Properties predicted by machine learning for possibly hypothetical materials (not calculations)

[ML-r²SCAN] Ba2CdIn3Ni2Rh(110) surface (I4mm, no. 107): work function = 3.15 eV
[ML-r²SCAN] Ti8MoGa2In(201) surface (C2/c, no. 15): work function = 3.87 eV
[ML-r²SCAN] BaMg2Si2(010) surface (P21/m, no. 11): work function = 3.34 eV
[ML-r²SCAN] Ta2Mo2B(100) surface (Cmcm, no. 63): work function = 4.24 eV